ErMo2SbO9 [C2/c], at 300 K by ML-r²SCAN → κ_lat without phonon-isotope scattering 1.36 W/m-K
CaTiO3–NaTa0.5Sb0.5O3 heterointerface grown on BiAl0.25Sc0.75O3(001) by an ML model of a dielectric-dependent hybrid with spin–orbit coupling (remark: this method failed a lab check) → conduction band offset (NaTa0.5Sb0.5O3 relative to CaTiO3) 0.60 eV
glassy Ta-Si-Sr-O (cation ratio Ta:Si:Sr = 52:34:14) by ML-r²SCAN (remark: a learned potential made the glass) → per-atom formation energy -3.02 eV/atom
LaCu2(0001)/TiO2(100) [P42/mnm] interface by ML-r2SCAN+rVV10 with HSE06 band edges (remark: this method failed a lab check) → Φ_Bn 0.42 eV
BaYZn2Ge2 (barium yttrium zinc germanide) [P63/mmc], (10-11) surface plane by ML-r²SCAN → WF 3.04 eV
LiCdAl3Sb4 (lithium cadmium aluminum antimonide) [P-42m] by ML-r2SCAN+rVV10 → formation enthalpy -0.26 eV/atom
InP0.8125Sb0.1875–In0.1875Ga0.8125As0.1875Sb0.8125 heterointerface grown on MgS0.6875Se0.3125(110) by ML-HSE06 with spin–orbit coupling (remark: this method failed a lab check) → conduction band offset (In0.1875Ga0.8125As0.1875Sb0.8125 relative to InP0.8125Sb0.1875) 0.21 eV
B7Be2N7Te2 [P3] by ML-HSE06 → estimated VBM–CBM gap 2.11 eV
Fm-3m MgS(100) on R-3c RhF3(10-14) by ML-r2SCAN+rVV10 with HSE06 band edges → valence band offset (MgS relative to RhF3) 0.57 eV
C8H10Cl2O4Pb2 [Pnma] by ML-r2SCAN+rVV10 → m_e* 1.81 m₀
ZrGe2/ZnS(110) stack by ML-r²SCAN → interfacial energy per unit area (γ_int) 0.08 J m⁻²
a-SiO2/a-HfO2 heterostructure with a ternary oxide interlayer of 75 cation% Ac and 25 cation% Eu by ML-r²SCAN (remark: a learned potential made the glass; this method failed a lab check; the HfO2 is largely crystalline) → Vth change -0.587 V
Sn-Ta-Ir compound Sn2Ta5Ir9 [P4/mmm], Ir vacancy migration, path: the easiest by ML-r2SCAN on a learned potential's paths → E_mig 2.45 eV
YAl0.5Sc0.5O3–Ba0.5Pb0.5TiO3 heterointerface grown on Ba0.5Pb0.5GeO3(001) by an ML model of a dielectric-dependent hybrid with spin–orbit coupling (remark: this method failed a lab check) → conduction band offset (Ba0.5Pb0.5TiO3 relative to YAl0.5Sc0.5O3) -3.17 eV
cubic LaAlO3(110)/ZnTe(100) stack by ML-r2SCAN+rVV10 with HSE06 band edges → valence band offset (LaAlO3 relative to ZnTe) -3.05 eV
AgCdCuSe4Si [I-4], substitutional Ho on the Ag site, at the chemical potential limit most favorable to the defect by ML-r2SCAN with HSE06 band edges (remark: further charges may be stable) → formation energy for E_F in the middle of the band gap 2.10 eV
Sc(0001)/MgWO4(010) (wolframite type) by ML-r2SCAN+rVV10 with HSE06 band edges → Φ_Bn 0.51 eV
film of Nb3Fe on a-ZrO2 by ML-r²SCAN (remark: a learned potential made the glass) → rigid work of separation 3.34 J m⁻²
HfSe3(001) on a Ba2PCl(10-14) substrate by ML-r2SCAN+rVV10 (remark: this method failed a lab check) → work of separation (WoS) 0.63 J m⁻²
Rb2VW3O12 (rubidium vanadium tungsten oxide) [P-1] by ML-r2SCAN+U → compression modulus 72 GPa
ordered GaSe0.75S0.25 [P63mc] by ML-r²SCAN → m_h 0.44 m₀
La2MgMnC (lanthanum magnesium manganese carbide) [P4/mmm], (0 0 1) surface plane by ML-r²SCAN → WF 2.97 eV
ScSb(100)/Ba2NF(10-14) interface by ML-r2SCAN+rVV10 with HSE06 band edges (remark: this method failed a lab check) → Φ_Bn 0.47 eV
Sc2Pt/ZnS(110) stack by ML-r2SCAN with HSE06 band edges (remark: this method failed a lab check) → Φ_Bn 0.95 eV